At the ML-r2SCAN meta-GGA level, Zr7Ti5Mn8Nb7Fe6Au7 in P4mm shows an interband ε2 (0.5 eV) of 73.
At the ML-r2SCAN+U level, InCoTeO6 in P-31c, trigonal (T/K = 300) shows an isochoric heat capacity of 2.6 MJ/(m³ K).
At the ML-r2SCAN meta-GGA level, Ca2TaMoN5 in Cmc2_1, orthorhombic (T/K = 300) shows a lattice thermal conductivity of 4 W/(m K).
At the ML-r2SCAN meta-GGA level, FeCo3Ir4 in I4/mmm, tetragonal shows a permittivity at 633 nm (ε2) of 35.
At the ML-r2SCAN meta-GGA level, Zr9Ti9Ni4Ir2 in Pnma shows a formation energy with spin-orbit coupling of -0.4 eV/atom.
At the ML-r2SCAN+rVV10 level, Mg8Be4SiSn3O16 in I-42m, tetragonal shows a volume of 11 Å³ per atom.
According to ML-r2SCAN + SOC, C6H16I4O2Pb in P2_1/c, monoclinic has a r2SCAN gap with the coupling of 1.8 eV.
According to ML-r2SCAN meta-GGA, BaP2TeO8 in R32 has a predicted least direct gap of 3.7 eV.
At the ML-r2SCAN+rVV10 level, CaMgCd4Se6 in P63 shows a distance to the next valence band of 0.00 eV.
According to ML-r2SCAN+rVV10, ScRh3Bi12 in R-3, rhombohedral has a cohesive energy of 3.4 eV/atom.
According to ML-r2SCAN meta-GGA, IrAu2 in P-3m1 has a resistivity times mean free path along worst axis of 12 ×10⁻¹⁶ Ω m².
According to ML-r2SCAN meta-GGA, Y2PtSn4 in Amm2 has an interband ε2 (5 eV) of 8.0.
According to ML-r2SCAN meta-GGA, Sc12Ti3Al4N13 in P-6m2, hexagonal has a permittivity at 633 nm (ε1) of 0.
At the ML-r2SCAN meta-GGA level, Zr2Pt9In in P4/mmm, tetragonal shows a volume of 16 Å³ per atom.
At the ML-r2SCAN meta-GGA level, HoPO3 in C2/c (at 300 K) shows a heat capacity weighted anharmonic linewidth percent of frequency of 2.1.
According to ML-r2SCAN+rVV10, S3H5LiO2 in P2_1/c, monoclinic has a Young's modulus of 20 GPa.
According to ML-r2SCAN meta-GGA, KIrTeO6 in P-31c, trigonal has a vibrational free energy (50 K) of 68 meV/atom.
At the ML-r2SCAN meta-GGA level, MgRh3In3 in R-3m shows a highest plasma frequency of 4.2 eV.
According to ML-r2SCAN meta-GGA, CaCu2RhF8 in P2/m, monoclinic has a states at the Fermi level of 0.47 per eV per atom.
According to ML-r2SCAN meta-GGA, LaCo2Ga10 in Cmcm, orthorhombic has a wavelength (dip in reflectance) of 496 nm.
At the ML-r2SCAN+rVV10 level, Na4WSe4S in P2_1/c, monoclinic (T/K = 300) shows a tunnelling percent of conductivity of 27.
At the ML-r2SCAN+rVV10 level, Pb(001) on Mo-ended MoB2(0001) (rhombohedral MoB2 structure) (remark: this method failed a lab check) shows a contact angle of 0 degrees.
According to ML-r2SCAN meta-GGA, V3Al2N in P4_132, cubic has a vibrational free energy (50 K) of 61 meV/atom.
According to ML-r2SCAN meta-GGA, Ba5Al10Sn3Pd4 in P4/nmm has a formation energy with spin-orbit coupling of -0.6 eV/atom.
According to ML-r2SCAN+U, Ni3HfO5 in Cmcm has a density of 7.9 g/cm³.
At the ML-HSE06 hybrid DFT level, Nd10V2Fe3Sb3As2O35 in Imma, orthorhombic shows a refractive index of 2.1.
At the ML-r2SCAN+U level, CrGaF6 in C2/m shows a magnon bandwidth of 0.9 meV.
According to ML-r2SCAN meta-GGA, Ni15Ag6Sn10Rh2 in P-1, triclinic has an interband ε2 (2 eV) of 14.
According to ML-r2SCAN+rVV10, Sr5OS4 in I4, tetragonal has an electron mass (along c) of 0.6 m_e.
At the ML-HSE06 hybrid DFT level, K3LaAs2S8 in P21/c shows a predicted least direct gap of 2.9 eV.
According to ML-r2SCAN meta-GGA, PbV2O7 in Pa-3, cubic has a vibrational free energy (298 K) of 33 meV/atom.
At the ML-r2SCAN+rVV10 level, Ca2ZnN in P4/mmm shows an interband ε2 (5 eV) of 3.6.